Properties predicted by machine learning for known or invented materials (not calculations).

With an ML model of a learned potential, we obtain for amorphous Ga28.4La8.3Ti2.8O60.6 a density of 4.79 g/cm³.